A (112)-oriented surface of Nb1 O1 Pt2 [I4/mmm, No. 139] was studied in an ML model of the study of adsorption in HSE06+D4 (starting from r²SCAN's structures), where its H adsorption energy (HSE06+D4) equals -0.8 eV.